Fr₁₀Cs₅Na₃I₁₂Br₆ (P2₁/c) by ML-r2SCAN+rVV10 => estimated E_gap 3.96 eV
Y2Cu3Zn (P63/mmc) by ML-r²SCAN => estimated E_gap 0.00 eV
Nb3Fe8Sn3C4 (C2/m) by ML-r²SCAN => estimated E_gap 0.00 eV
AlPd2Tl (Fm-3m) by ML-r²SCAN => estimated E_gap 0.00 eV
Hg₈Zn₃VSe₁₂ (Cmcm) by ML-r2SCAN+rVV10 => estimated E_gap 0.00 eV
ZnSrInF₃ (Pnma) by ML-r2SCAN+rVV10 => estimated E_gap 0.17 eV
Ti₁₆N₁₉ (Fmmm) by ML-r²SCAN => estimated E_gap 0.00 eV
Ac2NSBr (C2/m) by ML-r2SCAN+rVV10 => estimated E_gap 1.97 eV